Machine-learning estimates, not calculations

Crystal  Method  Remark  Work of separation [J/m²]
Cu2GeTe3(010) deposited on ZnIn2Te4(100)  ML-predicted r2SCAN+rVV10  this method failed a lab check: work of separation  0.2
Zn2SnO4(001) [spinel (100)] deposited on InAs(110)  ML-predicted r2SCAN+rVV10  -  1
Im-3m V(110) on Fm-3m LiF(100)  ML-predicted r2SCAN+rVV10  this method failed a lab check: work of separation  0.4
Pnnm PtGe2(110) on P4/mmm TiAl(001)  ML-predicted r2SCAN+rVV10  -  3.7
Fm-3m Co(100) on P-43m Cu3VS4(100)  ML-predicted r2SCAN+rVV10  this method failed a lab check: work of separation  1.8
YH2(111) deposited on Ti3Al(10-10)  ML-predicted r2SCAN+rVV10  -  2.2
FeNi(100) deposited on MgSc2S4(110)  ML-predicted r2SCAN+rVV10  this method failed a lab check: work of separation  1.5
ScPd3(110) deposited on NbRu(111)  ML-predicted r2SCAN+rVV10  -  4.6
MoC(10-10) deposited on CuGaTe2(110)  ML-predicted r2SCAN+rVV10  this method failed a lab check: work of separation  1.4
Sb(0001) on Mo2N(001)  ML-predicted r2SCAN+rVV10  this method has passed no lab check, and failed one on pairs that react  1.5
Fm-3m PtIn2(110) on Pm-3m LuMg(110)  ML-predicted r2SCAN+rVV10  -  2.5
I4/m Ba2CaWO6(110) on F-43m AlSb(100)  ML-predicted r2SCAN+rVV10  -  1.8